A fitted model's guesses (not calculations).

ML-r²SCAN gives Ir4Pd5Ge (space group P4/mmm, tetragonal) a width of hyperbolic range of 0.00 eV.
ML-r²SCAN gives AgYCa2 (space group P4mm, tetragonal) a cohesive energy of 2.9 eV/atom.
ML-r²SCAN+rVV10 predicts that SrV2O6(001) on CaMg2As2(10-11) has a shortest distance across of 2.0 Å.
ML-r²SCAN predicts that Rb2BaN4 (space group Immm, orthorhombic) has an interband ε2 (0.75 eV) of 10.